Rough figures, taken from calculations and perturbed at random

AlAs [No. 216], palladium interstitial migration, zinc-blende, q = 0 | approximate HSE06 (remark: The lowest form's or the saddle's largest moves, in the smaller cell and then in HSE06, add up to over 0.8 Å, so HSE06's value is less sure) | 3D migration energy barrier E_m: 0.35 eV
HfSiO4 [I41/amd], La migration by the interstitial mechanism, zircon-type, charge +3 | approximate r²SCAN | migration barrier along [0 0 1]: 2.21 eV
AlLaO3 [No. 167], vacancy-mediated fluorine diffusion on the oxygen sublattice, rhombohedral, q = +3 | approximate r²SCAN (remark: The guest and the vacancy have formal charges of one sign, so they may repel, and be kept together only by the definition) | 3D migration energy barrier E_m: 0.56 eV
AsGa [No. 216], germanium interstitial migration, zinc-blende, q = 0 | approximate HSE06 | 3D migration energy barrier E_m: 0.52 eV
CSi [No. 186], vacancy-mediated sulfur diffusion on the silicon sublattice, 4H, q = -2 | approximate r²SCAN | E_mig within the (0 0 1) plane: 4.7 eV
ordered Hf0.5Zr0.5O2 [No. 7], fluorine interstitial migration, ordered ferroelectric, q = -1 | approximate HSE06 | migration barrier along [0 0 1]: 0.93 eV
Ga2O3 [C2/m], Ar migration by the interstitial mechanism, β-phase, charge 0 | approximate HSE06 | migration barrier along [0 1 0]: 0.23 eV
O2Zr [No. 14], vacancy-mediated yttrium diffusion on the zirconium sublattice, monoclinic, q = -5 | approximate HSE06 (remark: The guest and the vacancy have formal charges of one sign, so they may repel, and be kept together only by the definition) | migration barrier along [0 0 1]: 2.13 eV